Estimates for ideal, clean interfaces

1. Ir₃Ge₇(100)/RbF(100) interface: ML-r2SCAN+rVV10 (remark: this method failed a lab check: work of separation) ideal work of separation 0.5 J/m2
2. PbSe(100)/Ba₃TiS₅(001) interface: ML-r2SCAN+rVV10 ideal work of separation 0.7 J/m2